Output of a DFT surrogate.

With ML-r2SCAN+rVV10, we obtain for Zr-doped TiO2 glass (13 cation % Zr) (remark: a learned potential made the glass) an energy of formation ΔEf of -3.35 eV/atom.

With ML-r2SCAN+rVV10, we obtain for amorphous Si67Ti20B13 oxide (remark: a learned potential made the glass) an energy of formation ΔEf of -2.97 eV/atom.

Calculations on BAlSiON glass (21.9 at.% B, 15 at.% Al, 6 at.% Si, 36.5 at.% O and 20.6 at.% N) with ML-r2SCAN+rVV10 (remark: a learned potential made the glass) yield an energy of formation ΔEf of -2.13 eV/atom.

Calculations on indium zinc gallium tantalum oxide glass (In0.43Zn0.31Ga0.15Ta0.11O1.455) with ML-r2SCAN+rVV10 (remark: a learned potential made the glass) yield an energy of formation ΔEf of -1.96 eV/atom.

Calculations on B0.364C0.636:H glass (12 at.% H, 2.944 g/cm3) with ML-r2SCAN+rVV10 (remark: a learned potential made the glass) yield an energy of formation ΔEf of 0.47 eV/atom.

Calculations on amorphous Al44Lu39La9Ba8 oxynitride with 50% N with ML-r2SCAN+rVV10 (remark: a learned potential made the glass) yield an energy of formation ΔEf of -2.42 eV/atom.

With ML-r2SCAN+rVV10, we obtain for amorphous Sb53Se33Nb14 (remark: a learned potential made the glass) an energy of formation ΔEf of -0.19 eV/atom.

With ML-r²SCAN, we obtain for Ca-Bi-B-Co glass (23 at.% Bi, 15 at.% B and 15 at.% Co, balance Ca) (remark: a learned potential made the glass) an energy of formation ΔEf of -0.26 eV/atom.

With ML-r2SCAN+rVV10, we obtain for HfTiON glass (32.7 at.% Hf, 5.8 at.% Ti, 30.8 at.% O and 30.8 at.% N) (remark: a learned potential made the glass) an energy of formation ΔEf of -2.66 eV/atom.

Calculations on bismuth silicon boron oxide glass (Bi0.67Si0.29B0.04O1.645) with ML-r2SCAN+rVV10 (remark: a learned potential made the glass) yield an energy of formation ΔEf of -1.91 eV/atom.

Calculations on P-H glass (16 at.% H, balance P, 2.134 g/cm3) with ML-r2SCAN+rVV10 (remark: a learned potential made the glass) yield an energy of formation ΔEf of 0.18 eV/atom.

With ML-r2SCAN+rVV10, we obtain for SiAlCaON glass (24.2 at.% Si, 11.4 at.% Al, 2.3 at.% Ca, 51 at.% O and 11.2 at.% N) (remark: a learned potential made the glass) an energy of formation ΔEf of -2.66 eV/atom.